All values below are estimates from a machine-learned model of what the named method would give, not calculations or measurements. Some random noise has been added.

Using ML-predicted r2SCAN+rVV10, we find that the interfacial work of separation (both surfaces relaxed, impurity retained by the one that binds it more strongly) for the W(110)/Pd2Si(10-11) (Fe2P structure) boundary decorated with an amount of H equivalent to 0.83 ML (remark: this method has passed no lab check, and failed one on pairs that react) is 1.8 J/m².
With the ML-predicted HSE06 functional, the total vacancy-dopant binding energy for a vacancy whose nearest neighbours include two S and one B in Si (remark: all defects neutral) works out to 6.5 eV.
[ML-predicted HSE06] The defect-defect binding energy for substitutional S on the O site with Cu at a site normally held by Ga as its nearest neighbour in β-Ga2O3 (remark: all defects neutral) is 0.1 eV.
The table lists the ML-predicted HSE06 association energy (energy released on pairing, with all species neutral) for the 1NN complex of substitutional In on the Mg site with Cl at a site normally held by O in rock-salt MgO as about 0.8 eV.
If you need the segregation energy (minimum dopant energy over interface sites minus its energy within the semiconductor) for a substitutional Se atom in the interfacial region of YGe/Si(111) (remark: an idealized interface), ML-predicted r2SCAN gives -2.61 eV.
Our ML-predicted r2SCAN+rVV10 estimate of the interfacial work of separation (both surfaces relaxed, impurity retained by the one that binds it more strongly) for the AgMg(110)/Si-ended Ti3SiC2(0001) (312 MAX structure) boundary decorated with a sheet density of 2.2e14 H atoms per cm² (remark: this method has passed no lab check, and failed one on pairs that react) is 1.9 J/m2.
The ML-predicted r2SCAN number for the film-substrate work of separation (including relaxation, with the impurity remaining on the surface where it is more stable) of the Sb(0001)/MoO2(010) (tugarinovite structure) junction incorporating O at a dose of 1.1e15 cm^-2 (remark: not checked against measurements) is 0.2 J/m².
We consider the TiN(001)/rutile-type OsO2(110) boundary decorated with an amount of H equivalent to 0.40 ML (remark: not checked against measurements), for which the ML-predicted r2SCAN relaxed work of adhesion is 0.2 J/m2.
Entry for vanadium occupying one Si site in the first coordination shell of an interstitial Ni atom in silicon: ML-predicted HSE06 neutral-state binding energy = 2.18 eV.
